Estimated by a model fitted to DFT

NaI(110) (Fm$\bar{3}$m)/CaF$_2$(110) (Fm$\bar{3}$m) by surrogate r2SCAN+rVV10 -> ideal work of separation (W$_{sep}$) 0.38 J/m2
CoAl(110) on top of CaF$_2$(110) by surrogate r2SCAN+rVV10 (remark: this method failed a lab check: a work of adhesion's change between two substrates) -> separation work 0.58 J/m2
Ta$_2$N(11$\bar{2}$$\bar{1}$) (P$\bar{3}$1m)/PdTe(10$\bar{1}$0) (P6$_3$/mmc) by surrogate r2SCAN+rVV10 -> ideal work of separation (W$_{sep}$) 2.27 J/m2
LiPb(10$\bar{1}$1) (R$\bar{3}$m)/RbCaF$_3$(100) (Pm$\bar{3}$m) by surrogate r2SCAN+rVV10 (remark: this method failed a lab check: work of separation) -> ideal work of separation (W$_{sep}$) 0.76 J/m2